At the ML-r2SCAN+rVV10 with HSE06 band edges level, the orthorhombic ScAlN₂(010) [wurtzite (10-10)]/cubic GaP(100) heterojunction shows a valence band step from GaP to ScAlN₂ of -1.59 eV.
According to ML-r2SCAN with HSE06 band edges, the As vacancy in rhombohedral As₈Mg₃Si₆ in #166 (remark: further charges may be stable) has a charge-state transition level (0/-1) referenced to the VBM of 0.61 eV.
According to ML-r2SCAN meta-GGA, a TiPt₈/AlN(0001) Schottky junction has an interfacial energy of 1.57 J/m².
According to ML-r2SCAN+rVV10 with HSE06 band edges, a substitutional N impurity at the P site in orthorhombic InPSi₂ in #58 (remark: further charges may be stable) has a charge-state transition level (+1/0) referenced to the VBM of 0.01 eV.
At the ML model of the study of adsorption in HSE06 (starting from r2SCAN+rVV10's structures) level, trigonal CsGa₃Li₃Ta₆Te₁₄(101̄0) surface in #164 shows an energy of adsorption of CO from the Heyd–Scuseria–Ernzerhof (HSE06) functional of -1.56 eV.
At the ML-r2SCAN+rVV10 level, an orthorhombic PbZrO₃(011)/η′-Cu₆Sn₅(110) junction (remark: this method failed a lab check) shows a work per unit area to separate the interface into two free surfaces of 1.05 J/m².
According to ML-r2SCAN+rVV10, amorphous 51.9ZrO₂·23.5Al₂O₃·24.7SiO₂ (remark: a learned potential made the glass) has a formation energy per atom of -3.34 eV per atom.
At the ML-r2SCAN meta-GGA level, tetragonal CoNi in #123 shows an average linear thermal expansion coefficient at 300 K of 12.1 ppm/°C.
At the ML-r2SCAN meta-GGA level, hexagonal Mg₃NiRhRuZr₃ in #174 shows a predicted E_gap of 0.00 eV.
According to ML-r2SCAN+rVV10, amorphous Si69P31 oxide (remark: a learned potential made the glass) has a tensile modulus of 60 GPa.
According to ML-r2SCAN with HSE06 band edges, a ScPd/AlP(001) Schottky junction (remark: this method failed a lab check) has a Schottky barrier to the conduction band of 0.36 eV.
According to ML-r2SCAN+rVV10 with HSE06 band edges, Ni(111) on PbF2(111) (fluorite structure) has a Schottky barrier to the conduction band of 2.38 eV.
According to ML-HSE06 hybrid DFT, hexagonal Cs₂CuH₃(101̄0) surface in #194 (from the bulk band edges) has an ionization potential (IP) of 2.85 eV.
At the ML model of the study of adsorption in HSE06+D4 (starting from r2SCAN's structures) level, orthorhombic AlCu₃(010) surface in #59 shows an adsorption energy E_ads of COOH calculated using HSE06 with the D4 dispersion correction of -1.16 eV.
According to ML-r2SCAN+rVV10 with HSE06 band edges, the ilmenite-type CaSnO₃(011̄2)/orthorhombic CaSO₄(100) heterojunction has a valence band step from CaSO₄ to CaSnO₃ of 0.85 eV.
According to ML-r2SCAN meta-GGA, tetragonal MgNiPt₂(001) surface in #139 has a r2SCAN-calculated adsorption energy E_ads for H₂O of -0.67 eV.